ML-r2SCAN and r2SCAN+rVV10 gives palladium dioxide (C2/m, No. 12) a normal-incidence reflectivity from ε∞ of 0.284.
ML-HSE06 predicts that NaTeO4 (P21/c, No. 14) has a normal-incidence reflectivity from ε∞ of 0.083.
ML-r2SCAN predicts that Be12MgC5N2 (P-3m1, No. 164) has a normal-incidence reflectivity from ε∞ of 0.187.
ML-r2SCAN+U and HSE06 predicts that NiGa4Al2MgAs2O14 (P-1, No. 2) has a normal-incidence reflectivity from ε∞ of 0.090.
ML-r2SCAN predicts that Y2Sc2Na2SO10 (P21/c, No. 14) has a normal-incidence reflectivity from ε∞ of 0.091.
ML-r2SCAN gives Pb3Mo6In3Al6O32 (P-1, No. 2) a normal-incidence reflectivity from ε∞ of 0.147.
ML-r2SCAN+U and HSE06 predicts that Fe5In2B6Cl5F (Ibam, No. 72) has a normal-incidence reflectivity from ε∞ of 0.219.
ML-HSE06 predicts that ZnCd3Mg8S12 (P1, No. 1) has a normal-incidence reflectivity from ε∞ of 0.118.
ML-HSE06 gives Sn2NbLiO6 (C2/c, No. 15) a normal-incidence reflectivity from ε∞ of 0.134.
ML-HSE06 gives Ni2FeC6N6 (P-31m, No. 162) a normal-incidence reflectivity from ε∞ of 0.080.
ML-HSE06 gives CrY2CaO6 (P21/c, No. 14) a normal-incidence reflectivity from ε∞ of 0.123.
ML-r2SCAN gives In3As2P (P3m1, No. 156) a normal-incidence reflectivity from ε∞ of 0.302.